# Machine-learning estimates for known or invented materials (not calculations)

Na2TlNbSe4 in Fmm2, Nb on Tl's site, in the growth that favours it most by ML-r²SCAN with HSE06 band edges (remark: further charges may be stable) → ΔH_f (E_F = E_VBM + E_g/2) 2.20 eV
YCdAgSrO4 in P2/m, Ba atom occupying a Sr lattice site (Ba_Sr) by an ML model of the study of a defect (r²SCAN, against HSE06's band edges, with one trapped carrier's self-interaction removed) (remark: further charges may be stable) → energy of formation of the defect with the Fermi energy at the gap centre, in the growth limit that favours it 0.46 eV
barium titanium oxide (BaTi5O11) in P2_1/c, N atom occupying a Ti lattice site (N_Ti), at the defect's most favorable μ limit by ML-r²SCAN with HSE06 band edges (remark: further charges may be stable) → ΔH_f (E_F = E_VBM + E_g/2) 4.16 eV
cesium scandium niobium oxide (Cs3ScNb2O8) in P-3m1, Sc-on-Cs antisite (Sc_Cs), at the defect's most favorable μ limit by ML-r²SCAN with HSE06 band edges (remark: further charges may be stable) → ΔH_f (E_F = E_VBM + E_g/2) 0.84 eV
Yb₂Si₅N₈ in Pmn2₁, substitutional terbium on the silicon site, in the growth that favours it most by ML-r²SCAN with HSE06 band edges (remark: further charges may be stable) → ΔH_f (E_F = E_VBM + E_g/2) 2.37 eV
CdGaCu2SbTe3S3 in P-1, Cu vacancy, in the growth that favours it most by ML-r²SCAN with HSE06 band edges (remark: further charges may be stable) → ΔH_f (E_F = E_VBM + E_g/2) 0.26 eV
strontium telluride (SrTe) in Fm-3m, Sr interstitial (Sr_i), at the defect's most favorable μ limit by ML-r²SCAN+rVV10 with HSE06 band edges (remark: further charges may be stable) → ΔH_f (E_F = E_VBM + E_g/2) 1.72 eV
ordered ZnTe0.5S0.5 in Cm, H interstitial (H_i), at the defect's most favorable μ limit by ML-r²SCAN with HSE06 band edges (remark: further charges may be stable) → ΔH_f (E_F = E_VBM + E_g/2) 1.99 eV
strontium aluminum titanium oxide (Sr2Al2TiO7) in P-42_1m, O interstitial (O_i), at the defect's most favorable μ limit by ML-r²SCAN with HSE06 band edges (remark: further charges may be stable) → ΔH_f (E_F = E_VBM + E_g/2) 1.62 eV
barium titanium sulfide (Ba2TiS4) in P2_1/m, Ta atom occupying a Ti lattice site (Ta_Ti), at the defect's most favorable μ limit by ML-r²SCAN+rVV10 with HSE06 band edges (remark: further charges may be stable) → ΔH_f (E_F = E_VBM + E_g/2) 0.09 eV
AgBaP3O9 in P2_12_12_1, Cu atom occupying an Ag lattice site (Cu_Ag), at the defect's most favorable μ limit by ML-r²SCAN with HSE06 band edges (remark: further charges may be stable) → ΔH_f (E_F = E_VBM + E_g/2) 0.79 eV
ordered Hg0.25Cd0.75Se in Pmn2_1, Au atom occupying a Cd lattice site (Au_Cd), at the defect's most favorable μ limit by ML-r²SCAN+rVV10 with HSE06 band edges (remark: further charges may be stable) → ΔH_f (E_F = E_VBM + E_g/2) 1.01 eV
YSbSe3 in P21/m, Zr on Y's site, in the growth that favours it most by ML-r²SCAN+rVV10 with HSE06 band edges (remark: further charges may be stable) → ΔH_f (E_F = E_VBM + E_g/2) 0.46 eV
KHfSe2F in P21/m, Se on F's site, in the growth that favours it most by ML-r²SCAN with HSE06 band edges (remark: further charges may be stable) → ΔH_f (E_F = E_VBM + E_g/2) 1.11 eV
ordered AlAs0.875P0.125 in F-43m, As-on-P antisite (As_P), at the defect's most favorable μ limit by ML-r²SCAN with HSE06 band edges (remark: further charges may be stable) → ΔH_f (E_F = E_VBM + E_g/2) -0.11 eV
HfO2 in P21/c, Ru on Hf's site, in the growth that favours it most by ML-r²SCAN with HSE06 band edges (remark: further charges may be stable) → ΔH_f (E_F = E_VBM + E_g/2) 1.64 eV